Values estimated by a neural network for possibly hypothetical materials (not simulated directly).

With ML-HSE06 + SOC, we obtain for AlGaAs (Al content 43.75%)/GaAsSb (Sb content 18.75%), pseudomorphic on GaAs(001) (remark: this method failed a lab check) a VBO (Al0.4375Ga0.5625As relative to GaAs0.8125Sb0.1875) of -0.6 eV.

With ML-HSE06 + SOC, we obtain for Al0.8125Ga0.1875P/In0.125Ga0.875As on InP(001) (remark: this method failed a lab check) a VBO (Al0.8125Ga0.1875P relative to In0.125Ga0.875As) of -0.6 eV.

With ML-HSE06 + SOC, we obtain for GaP0.8125Sb0.1875/AlAs on Al0.25Ga0.75As(001) (remark: this method failed a lab check) a VBO (GaP0.8125Sb0.1875 relative to AlAs) of 0.6 eV.

With ML-HSE06 + SOC, we obtain for InGaP (In content 93.75%)/In0.6875Ga0.3125As0.1875P0.8125, pseudomorphic on InP(001) (remark: this method failed a lab check) a VBO (In0.9375Ga0.0625P relative to In0.6875Ga0.3125As0.1875P0.8125) of -0.2 eV.

With ML-HSE06 + SOC, we obtain for In0.1875Al0.6875Ga0.125N/In0.125Al0.5Ga0.375N, pseudomorphic on GaN(0001) (remark: this method failed a lab check) a VBO (In0.1875Al0.6875Ga0.125N relative to In0.125Al0.5Ga0.375N) of -0.1 eV.

Calculations on AlGaSb (Al content 87.5%)/AlAsSb (Sb content 62.5%), pseudomorphic on InP(001) with ML-HSE06 + SOC (remark: this method failed a lab check) yield a VBO (Al0.875Ga0.125Sb relative to AlAs0.375Sb0.625) of 0.4 eV.

Calculations on AlGaAs (Al content 6.25%)/AlAsP (P content 18.75%), pseudomorphic on GaAs(001) with ML-HSE06 + SOC (remark: this method failed a lab check) yield a VBO (Al0.0625Ga0.9375As relative to AlAs0.8125P0.1875) of 0.6 eV.

Calculations on Al0.75Ga0.25Sb/AlAs on GaAs0.875Sb0.125(001) with ML-HSE06 + SOC (remark: this method failed a lab check) yield a VBO (Al0.75Ga0.25Sb relative to AlAs) of 1.4 eV.

Calculations on Cd0.8125Mg0.1875Te/Hg0.375Cd0.625Te on Zn0.0625Cd0.9375Te(001) with ML-HSE06 + SOC (remark: this method failed a lab check) yield a VBO (Cd0.8125Mg0.1875Te relative to Hg0.375Cd0.625Te) of -0.3 eV.

With ML-HSE06 + SOC, we obtain for InGaAs (In content 87.5%)/AlAsSb (Sb content 68.75%), pseudomorphic on InP(001) (remark: this method failed a lab check) a VBO (In0.875Ga0.125As relative to AlAs0.3125Sb0.6875) of -0.1 eV.

Calculations on SiGe (Ge content 93.75%)/germanium, pseudomorphic on GaAs(001) with ML-HSE06 + SOC (remark: this method failed a lab check) yield a VBO (Si0.0625Ge0.9375 relative to Ge) of -0.1 eV.

Calculations on In0.1875Al0.6875Ga0.125N/MgZnO (Mg content 18.75%), pseudomorphic on Mg0.0625Zn0.9375O(0001) with ML-HSE06 + SOC (remark: this method failed a lab check) yield a VBO (In0.1875Al0.6875Ga0.125N relative to Mg0.1875Zn0.8125O) of -0.2 eV.

With ML-HSE06 + SOC, we obtain for AlGaN (Al content 18.75%)/InGaN (In content 12.5%), pseudomorphic on ZnO(0001) (remark: this method failed a lab check) a VBO (Al0.1875Ga0.8125N relative to In0.125Ga0.875N) of -0.2 eV.

With ML-HSE06 + SOC, we obtain for InAlP (In content 37.5%)/Al0.25Ga0.75As0.5625Sb0.4375, pseudomorphic on Ge(110) (remark: this method failed a lab check) a VBO (In0.375Al0.625P relative to Al0.25Ga0.75As0.5625Sb0.4375) of -1.3 eV.

With ML-HSE06 + SOC, we obtain for Si0.6875Ge0.25Sn0.0625/Si0.25Ge0.75 on Si0.75Ge0.25(001) (remark: this method failed a lab check) a VBO (Si0.6875Ge0.25Sn0.0625 relative to Si0.25Ge0.75) of -0.3 eV.

With ML-HSE06 + SOC, we obtain for aluminum arsenide/InGaP (In content 50%), pseudomorphic on GaP(001) (remark: this method failed a lab check) a VBO (AlAs relative to In0.5Ga0.5P) of -0.1 eV.